Machine-learning estimates, not calculations

{"compound": "CsCl-type PrHg(110) on α-Ga(001)", "method": "ML-estimated r2SCAN+rVV10", "separation work [J m-2]": 1.92}
{"compound": "β′-NbRu(110) on monoclinic Lu2SiO5(10-1)", "method": "ML-estimated r2SCAN+rVV10", "remark": "this method failed a lab check: work of separation", "separation work [J m-2]": 1.6}
{"compound": "Cmcm ZrSi2(021) on Fm-3m YSb(100)", "method": "ML-estimated r2SCAN+rVV10", "separation work [J m-2]": 1.09}
{"compound": "cubic CoGa(111) on cubic ScSb(100)", "method": "ML-estimated r2SCAN+rVV10", "separation work [J m-2]": 2.36}
{"compound": "orthorhombic ScGe(111) on hexagonal Co(0001)", "method": "ML-estimated r2SCAN+rVV10", "separation work [J m-2]": 2.97}
{"compound": "cubic TaIr3(100) on tetragonal BiOI(001)", "method": "ML-estimated r2SCAN+rVV10", "remark": "this method failed a lab check: work of separation", "separation work [J m-2]": 1.09}
{"compound": "C15 ScNi2(100) on pyrochlore Ca2Ta2O7(100)", "method": "ML-estimated r2SCAN+rVV10", "remark": "this method failed a lab check: work of separation", "separation work [J m-2]": 1.25}
{"compound": "cubic Ni3Ge(111) on hexagonal Pr(0001)", "method": "ML-estimated r2SCAN+rVV10", "separation work [J m-2]": 2.97}
{"compound": "Pnma PtGe(001) on Pm-3m TbMg(110)", "method": "ML-estimated r2SCAN+rVV10", "separation work [J m-2]": 2.66}
{"compound": "cubic BeS(110) on rhombohedral KTbS2(10-14)", "method": "ML-estimated r2SCAN+rVV10", "separation work [J m-2]": 0.35}
{"compound": "Fm-3m Ca(111) on Pnnm Ti2Se(100)", "method": "ML-estimated r2SCAN+rVV10", "separation work [J m-2]": 1.72}
{"compound": "cubic TiRu(100) on cubic AcH2(110)", "method": "ML-estimated r2SCAN+rVV10", "separation work [J m-2]": 2.45}
{"compound": "ZrSi2-type HfGe2(001) on trigonal Sm2O2S(01-11)", "method": "ML-estimated r2SCAN+rVV10", "remark": "this method failed a lab check: work of separation", "separation work [J m-2]": 1.4}
{"compound": "cubic TiN(100) on orthorhombic RuAs2(101)", "method": "ML-estimated r2SCAN+rVV10", "remark": "this method failed a lab check: work of separation", "separation work [J m-2]": 1.74}
{"compound": "P213 CoSi(110) on Fm-3m Ir(100)", "method": "ML-estimated r2SCAN+rVV10", "separation work [J m-2]": 4.65}
{"compound": "hexagonal Ho(0001) on trigonal Mg3Nb6O11(0001)", "method": "ML-estimated r2SCAN+rVV10", "remark": "this method failed a lab check: work of separation", "separation work [J m-2]": 2.6}
{"compound": "rhombohedral Y2C(0001) on trigonal SrMg2N2(10-11)", "method": "ML-estimated r2SCAN+rVV10", "remark": "this method failed a lab check: work of separation", "separation work [J m-2]": 0.78}
{"compound": "cubic Pd3Sn(111) on trigonal GaPO4(10-10)", "method": "ML-estimated r2SCAN+rVV10", "remark": "this method failed a lab check: work of separation", "separation work [J m-2]": 0.6}
{"compound": "P6/mmm MgB2(10-11) on Pna21 BeSiN2(100)", "method": "ML-estimated r2SCAN+rVV10", "remark": "this method failed a lab check: work of separation", "separation work [J m-2]": 2.48}
{"compound": "hexagonal Hf5Ge3(10-10) on perovskite GdScO3(100)", "method": "ML-estimated r2SCAN+rVV10", "remark": "this method failed a lab check: work of separation", "separation work [J m-2]": 2.69}
{"compound": "cubic ScPt(110) on hexagonal LaZn5(10-10)", "method": "ML-estimated r2SCAN+rVV10", "separation work [J m-2]": 2.42}
{"compound": "Ce(001) on YPO4(100) (zircon structure)", "method": "ML-estimated r2SCAN+rVV10", "remark": "this method failed a lab check: a work of adhesion's change between two substrates", "ideal work of separation (W_sep) [J m-2]": 1.19}
{"compound": "antiperovskite Sr3BiN(110) on tetragonal ZnP2(001)", "method": "ML-estimated r2SCAN+rVV10", "separation work [J m-2]": 0.96}
{"compound": "hexagonal Mn5Ge3(10-10) on orthorhombic BeSiN2(010)", "method": "ML-estimated r2SCAN+rVV10", "remark": "this method failed a lab check: work of separation", "separation work [J m-2]": 1.83}
{"compound": "C49 ZrSi2(001) on CsCl-type PrCd(100)", "method": "ML-estimated r2SCAN+rVV10", "separation work [J m-2]": 2.44}
{"compound": "Fm-3m Pb(110) on P6/mmm TiB2(10-11)", "method": "ML-estimated r2SCAN+rVV10", "separation work [J m-2]": 1.49}
{"compound": "hexagonal Ru7B3(10-10) on hexagonal La10Si8O3(10-10)", "method": "ML-estimated r2SCAN+rVV10", "separation work [J m-2]": 3.46}
{"compound": "Pm-3m SrTiO3(110) on Fm-3m KF(100)", "method": "ML-estimated r2SCAN+rVV10", "separation work [J m-2]": 0.36}
{"compound": "Sn(100) on N-terminated tungsten carbide-type TaN(10−12)", "method": "ML-estimated r2SCAN+rVV10", "remark": "this method has passed no lab check, and failed one on pairs that react", "ideal work of separation (W_sep) [J m-2]": 1.24}
{"compound": "cubic MgPd(100) on fcc Pt(111)", "method": "ML-estimated r2SCAN+rVV10", "separation work [J m-2]": 3.72}
{"compound": "cubic ScSb(100) on trigonal MgAl2C2(0001)", "method": "ML-estimated r2SCAN+rVV10", "remark": "this method failed a lab check: work of separation", "separation work [J m-2]": 1.02}
{"compound": "orthorhombic Cu2CdGeS4(110) on hexagonal GaN(10-10)", "method": "ML-estimated r2SCAN+rVV10", "separation work [J m-2]": 0.71}